Ta₂Si(101) covered by Na(110) / ML-r2SCAN+rVV10 / equilibrium interfacial distance d_0: 2.37 Å
Al(001) on Zr-ended CaZrO3(010) (orthorhombic perovskite structure) / ML-r2SCAN+rVV10 / equilibrium interfacial distance d_0: 1.80 Å
Ag(111) on MgB2(10−11) (aluminium diboride structure) / ML-r2SCAN+rVV10 / equilibrium interfacial distance d_0: 2.13 Å
B-terminated YB₂(0001) covered by Fe(110) / ML-r2SCAN+rVV10 / equilibrium interfacial distance d_0: 1.63 Å